Estimates, from a fitted model

compound | ML-estimated energy gap [eV]
AgBiSe0.8S0.2O | 1.03
As25AlO39 | 3.93
ZnIn1.6Ga0.4Se4 | 1.98
Al3CuSe5 | 2.80
ordered B5Cs0.5Rb0.5H5 | 6.04
CsB5PbS9 | 2.41
InNa1.45Li0.3As5.75Se11 | 1.58
Mg0.1Mn0.9H2 | 2.96
BaMnH9 (P6_3/mmc) | 2.60
GaP0.49Sb0.51 | 1.45
Sm1.8Gd0.2O3 | 5.02
WS0.9O0.1Se | 1.76
CrC1.5S4.5O6 | 2.78
NbPO (P2_1/c) | 1.08
Y3CuGeO7 | 3.09
SrInNaS3 | 3.18
HgBi4Pb2Se8.1Te0.9 | 0.41
Gd2FePO6 | 2.38
BaLi2Se4Si | 3.21
ZrSiTe4 | 0.76
KSmSe2 | 2.95
Ba3Sn1.1Bi1.9Se8 | 0.98
SnS1.9Se0.1 | 2.06
MgTl4Ge2Se6 | 1.51